formula & symmetry & method & total infrared intensity [km/mol] \\
\hline
MgSnO2 & Pna21 & ML-r²SCAN & 2854 \\